Rough figures, taken from calculations and perturbed at random

1. monoclinic ZrO2, Ca-on-Zr substitution adjacent to a Hf-on-Zr substitution: approximate HSE06 (remark: the host may rearrange around Ca_Zr–Hf_Zr(0); the host may rearrange around Ca_Zr(0)) binding energy (positive if they attract) (between neutral defects) 0.32 eV
2. α-quartz SiO2 (P3221), Ga on Si's site next to S on O's site: approximate HSE06 (remark: Ga_Si–S_O(+3) has rearranged away from the named sites; Ga_Si–S_O(+3) may not be converged; S_O(+2) may not be converged; the host may rearrange around S_O(+2)) binding energy (positive if they attract) (Ga_Si(+1) + S_O(+2) → Ga_Si–S_O(+3)) 4.71 eV
3. alpha-Al2O3, Ca-on-Al substitution adjacent to a Mg-on-Al substitution: approximate HSE06 binding energy (positive if they attract) (between neutral defects) 0.43 eV
4. 3C-SiC, B-on-Si substitution adjacent to a Si-site vacancy: approximate HSE06 (remark: B_Si–v_Si(+1) can rearrange into a lower defect; B_Si–v_Si(0) can rearrange into a lower defect; B_Si–v_Si can rearrange into a lower defect; at or just beyond a band edge in HSE06) transition level below conduction band (+1/0) 2.41 eV
5. monoclinic HfO2, Mg-on-Hf substitution: approximate HSE06 (remark: the host may rearrange around Mg_Hf(+1)) transition level above valence band (+1/0) 0.76 eV
6. HfZrO4 (Pc), Fe migration by the interstitial mechanism, ordered ferroelectric, charge +3, unpaired electrons: 1: approximate HSE06 (remark: If the spin changes on the way, to 3 unpaired electrons, the barrier in r2SCAN in the smaller cell could be as low as 2.37 eV; If the spin changes on the way, to 5 unpaired electrons, the barrier in r2SCAN could be as low as 2.23 eV; If the spin changes on the way, to 5 unpaired electrons, the barrier in HSE06 could be as low as 2.06 eV) migration barrier (along [1 0 0]) 3.18 eV
7. zincblende GaAs (F-43m, no. 216), Si-on-As substitution adjacent to a Ga-site vacancy: approximate HSE06 (remark: Si_As–v_Ga can rearrange into a lower defect) transition level above valence band (-2/-3) 1.14 eV
8. Si (Fd-3m), Cu migration by the interstitial mechanism, diamond-cubic, charge +1: approximate r2SCAN migration barrier (in all three dimensions) 0.31 eV
9. hexagonal BN (P63/mmc, no. 194), interstitial Mn (Mn_i) diffusion, charge state 0, unpaired electrons: 3: approximate r2SCAN migration barrier (within the (0 0 1) plane) 0.38 eV